compound & symmetry & functional & shear modulus G [GPa] \\
\hline
monoclinic Ca$_3$Ga$_6$Li$_9$Sn$_2$Zr$_4$ & No. 6 & ML-r²SCAN & 36.2 \\